Estimates for ideal, clean interfaces

Q: What does surrogate r²SCAN+rVV10 give for a Fm-3m PbS(100)/I-4 Cu2ZnGeTe4(100) stack?
A: The work of separation is 0.3 J/m².

Q: What does surrogate r²SCAN+rVV10 give for P-3m1 Ba3MgNb2O9(01-11) on R3m ZrCl2(0001)?
A: The work of separation is 0.4 J/m².

Q: What does surrogate r²SCAN+rVV10 give for I41md TaAs(001) on Pnma BiF3(010) (remark: this method failed a lab check: work of separation)?
A: The work of separation is 2.5 J/m².

Q: What does surrogate r²SCAN+rVV10 give for P-3m1 Ti2O(0001) on P63/mcm Sc5Si3(0001)?
A: The work of separation is 3.6 J/m².

Task: estimate the surrogate r²SCAN+rVV10 result for a Fd-3m LiGa(110)/I4/mmm Bi2O2Te(103) stack (remark: this method failed a lab check: work of separation).
Answer: work of separation 1.2 J/m²

Task: estimate the surrogate r²SCAN+rVV10 result for I41md NbP(101) on P42/nmc Nb4O5(201).
Answer: work of separation 2.3 J/m²

Q: What does surrogate r²SCAN+rVV10 give for a Fm-3m Rb2Se(110)/Pna21 BiInO3(110) stack?
A: The work of separation is 0.8 J/m².

Q: What does surrogate r²SCAN+rVV10 give for a R3m GeTe(11-20)/Im-3 IrAs3(110) stack?
A: The work of separation is 1.3 J/m².

Task: estimate the surrogate r²SCAN+rVV10 result for Fd-3m ZrMo2(100) on R-3c LaAlO3(01-12) (remark: this method failed a lab check: work of separation).
Answer: work of separation 2.7 J/m²

Q: What does surrogate r²SCAN+rVV10 give for a Fm-3m Au(100)/Fm-3m DyH2(111) stack?
A: The work of separation is 2.4 J/m².

Task: estimate the surrogate r²SCAN+rVV10 result for a R-3m Y2C(0001)/I4/mcm CoSn2(100) stack.
Answer: work of separation 2.3 J/m²

Q: What does surrogate r²SCAN+rVV10 give for Fd-3m LuIr2(110) on F-43m ZnTe(110) (remark: this method failed a lab check: work of separation)?
A: The work of separation is 2 J/m².

Q: What does surrogate r²SCAN+rVV10 give for P63/mmc Be(0001) on P63/mmc GaS(0001) (remark: this method failed a lab check: work of separation)?
A: The work of separation is 0.2 J/m².

Q: What does surrogate r²SCAN+rVV10 give for a Pm-3m LaMg(100)/Pm-3n Nb3Au(100) stack?
A: The work of separation is 2.6 J/m².

Q: What does surrogate r²SCAN+rVV10 give for Fm-3m NbN(100) on Pm-3m Sc3InN(100)?
A: The work of separation is 4 J/m².

Task: estimate the surrogate r²SCAN+rVV10 result for a Pm-3m TiTc(110)/I4/mcm Ta5Si3(110) stack.
Answer: work of separation 5 J/m²

Q: What does surrogate r²SCAN+rVV10 give for a Pm-3m HoTl(110)/C2221 Y3TaO7(100) stack (remark: this method failed a lab check: work of separation)?
A: The work of separation is 1.8 J/m².

Task: estimate the surrogate r²SCAN+rVV10 result for a R-3m KLaO2(0001)/Cc Cu2GeS3(010) stack.
Answer: work of separation 0.4 J/m²

Q: What does surrogate r²SCAN+rVV10 give for a P63/mcm Ta5N6(0001)/Fd-3m ZrMo2(111) stack?
A: The work of separation is 4.8 J/m².

Q: What does surrogate r²SCAN+rVV10 give for a Pm-3m LaZn(110)/I4/mmm TaNi2(112) stack?
A: The work of separation is 3.4 J/m².

Q: What does surrogate r²SCAN+rVV10 give for a Pnma Sr3SiO(010)/Fd-3m Lu2Ti2O7(100) stack?
A: The work of separation is 2.2 J/m².

Task: estimate the surrogate r²SCAN+rVV10 result for Pbcn W2C(101) on I41/amd TbAsO4(100) (remark: this method failed a lab check: work of separation).
Answer: work of separation 1.8 J/m²

Q: What does surrogate r²SCAN+rVV10 give for R-3m Sb(01-15) on F-43m ZnTe(111)B (remark: this method failed a lab check: work of separation)?
A: The work of separation is 0.4 J/m².

Task: estimate the surrogate r²SCAN+rVV10 result for P21/c Pd7Se2(001) on Cmc21 MoP2(021).
Answer: work of separation 2.4 J/m²

Q: What does surrogate r²SCAN+rVV10 give for a P63/mmc Ru(0001)/Fd-3m ZnGa2O4(111) stack (remark: this method failed a lab check: work of separation)?
A: The work of separation is 2 J/m².

Q: What does surrogate r²SCAN+rVV10 give for a Fm-3m TaC(100)/R-3m MoB2(10-14) stack?
A: The work of separation is 2.5 J/m².

Q: What does surrogate r²SCAN+rVV10 give for a Cmcm TiSi2(001)/I-4 BAsO4(100) stack (remark: this method failed a lab check: work of separation)?
A: The work of separation is 1.6 J/m².

Task: estimate the surrogate r²SCAN+rVV10 result for a Pm-3m Ti3AlN(100)/Fm-3m CrN(100) stack (remark: this method failed a lab check: work of separation).
Answer: work of separation 4.6 J/m²

Task: estimate the surrogate r²SCAN+rVV10 result for an I4/mcm CuAl2(110)/P63mc CdSe(0001)A stack (remark: this method failed a lab check: work of separation).
Answer: work of separation 1.3 J/m²

Task: estimate the surrogate r²SCAN+rVV10 result for Nb(110)/FeB-type TiSi(210) (remark: this method has passed no lab check, and failed one on pairs that react).
Answer: work of separation 3.7 J/m²

Q: What does surrogate r²SCAN+rVV10 give for an I-42d MgGeAs2(110)/Pbam Bi2Al4O9(100) stack?
A: The work of separation is 0.7 J/m².

Q: What does surrogate r²SCAN+rVV10 give for a Pm-3m FeNi3(110)/Fm-3m Pt(111) stack?
A: The work of separation is 4.9 J/m².